Task: estimate the ML-r2SCAN+rVV10 result for ZrTi19Bi9(1 0 3) (space group P4/nmm, no. 129).
Answer: electron work function 3.9 eV

Task: estimate the ML-DFT-r2SCAN result for Sc5Pd4Ge6(1 0 0) (space group Immm, no. 71).
Answer: electron work function 4.2 eV

Task: estimate the ML-DFT-r2SCAN result for Ca3Al9Ag10Ir2(11-20) (space group R-3m, no. 166).
Answer: electron work function 4.0 eV

Q: What does ML-DFT-r2SCAN give for ScMg6Zn6(0 0 1) (space group Immm, no. 71)?
A: The electron work function is 3.8 eV.

Task: estimate the ML-DFT-r2SCAN result for PrAuGe(0 0 1) (space group P4/nmm, no. 129).
Answer: electron work function 3.3 eV

Q: What does ML-DFT-r2SCAN give for the (110) surface of Fe3Ni3Ir2 (space group Pmmm)?
A: The electron work function is 4.5 eV.

Task: estimate the ML-DFT-r2SCAN result for FeIr2Al2(0 0 1) (space group I4/mmm, no. 139).
Answer: electron work function 3.9 eV

Task: estimate the ML-DFT (LDA) result for Y3RuCu2(10-14) (space group P-3m1, no. 164).
Answer: electron work function 3.4 eV